ML-r2SCAN predicts that ordered Sr2NI0.2Cl0.8 (R-3m, no. 166) has a formation energy per atom of -1.62 eV per atom.